ML-DFT (r2SCAN) predicts that the zinc tungsten nitride Zn3WN4 (space group Pmn21) has an electronic permittivity by r2SCAN of 6.34.